At the ML-r2SCAN+rVV10 with HSE06 band edges level, monolayer WSi2N4 on TaN(100) (remark: this method failed a lab check) shows an electron Schottky barrier of 0.09 eV.

At the ML-HSE06+SOC level, the interface of AlGaAs (6.25% Al) with InGaAs (25% In), coherently strained to (001)-oriented GaAs0.625Sb0.375 (remark: this method failed a lab check) shows a CBO (In0.25Ga0.75As relative to Al0.0625Ga0.9375As) of -0.22 eV.

At the ML-r2SCAN+rVV10 level, bilayer PbNb2S4 (remark: this method failed a lab check) shows a reversible work of separation per unit interface area of 0.389 J m-2.

According to ML-r2SCAN, the (010) surface of Cs2Zr2Sb3Te11 [Cm, monoclinic] has a surface energy γ of 0.14 J m-2.